Machine-learning estimates, not calculations

With ML-DFT-HSE06, we obtain for a nearest-neighbor Mn_Si–C_i pair in Si-I (remark: shallow levels aren't counted) a (1+/0) level relative to the valence band maximum of 0.28 eV.
With ML-DFT-HSE06, we obtain for Mg on Al's site next to Zn on Al's site in θ-Al2O3 (C2/m) (remark: shallow levels aren't counted) a (0/1-) level relative to the valence band maximum of 0.86 eV.
With ML-DFT-HSE06, we obtain for a nearest-neighbor B_La–Na_La pair in hexagonal La2O3 (P-3m1, #164) (remark: shallow levels aren't counted) a (2+/1+) level relative to the valence band maximum of 0.57 eV.
Calculations on a nearest-neighbor B_Si–Ga_Si pair in beta-Si3N4 (P6_3/m, #176) with surrogate DFT-HSE06 (remark: shallow levels aren't counted) yield a (0/1-) level relative to the valence band maximum of 0.88 eV.
Calculations on a nearest-neighbor Be_i–Be_i pair in HfO2 (Pca2_1, #29) with ML-estimated DFT-HSE06 (remark: shallow levels aren't counted) yield a (4+/2+) level relative to the valence band maximum of 3.87 eV.
Calculations on a defect pair of a substitutional Hf impurity at the Ce site and the vanadium interstitial in cubic CeO2 with estimated DFT-HSE06 (remark: shallow levels aren't counted) yield a (0/1-) level relative to the valence band maximum of 3.36 eV.
With ML-estimated DFT-HSE06, we obtain for Mg on Si's site next to a vacancy of Hf in HfSiO4 (I41/amd) (remark: shallow levels aren't counted) a (4-/6-) level relative to the valence band maximum of 3.13 eV.
With ML-estimated DFT-HSE06, we obtain for a nearest-neighbor Li_B–Ni_i pair in hexagonal BN (remark: shallow levels aren't counted) a (0/1-) level relative to the valence band maximum of 2.4 eV.
With ML-DFT-HSE06, we obtain for a nearest-neighbor Sn_C–Li_i pair in cubic diamond (C) (remark: shallow levels aren't counted) a (1+/0) level relative to the valence band maximum of 3.89 eV.
With estimated DFT-HSE06, we obtain for a nearest-neighbor C_i–Na_i pair in wurtzite GaN (P6_3mc, #186) (remark: shallow levels aren't counted) a (3+/2+) level relative to the valence band maximum of 0.61 eV.
Calculations on a nearest-neighbor S_O–Y_Zr pair in ordered Hf0.5Zr0.5O2 (Pc, #7) (long-range-ordered alloy) with surrogate DFT-HSE06 (remark: shallow levels aren't counted) yield a (7+/5+) level relative to the valence band maximum of 0.72 eV.
With surrogate DFT-HSE06, we obtain for a nearest-neighbor I_N–Li_i pair in wurtzite AlN (remark: shallow levels aren't counted) a (1+/1-) level relative to the valence band maximum of 5.29 eV.
Calculations on Hf on Si's site next to Zn on Si's site in α-quartz SiO2 (P3221) with ML-estimated DFT-HSE06 (remark: shallow levels aren't counted) yield a (0/1-) level relative to the valence band maximum of 2.35 eV.
Calculations on a nearest-neighbor Re_Ga–Ga_i pair in beta-Ga2O3 (C2/m, #12) with surrogate DFT-HSE06 (remark: shallow levels aren't counted) yield a (4+/3+) level relative to the valence band maximum of 1.98 eV.
With ML-DFT-HSE06, we obtain for a nearest-neighbor Fe_Zn–N_Se pair in sphalerite ZnSe (remark: shallow levels aren't counted) a (0/1-) level relative to the valence band maximum of 0.84 eV.
With estimated DFT-HSE06, we obtain for Ag on C's site next to N on C's site in 4H-SiC (P63mc) (remark: shallow levels aren't counted) a (1-/2-) level relative to the valence band maximum of 2.29 eV.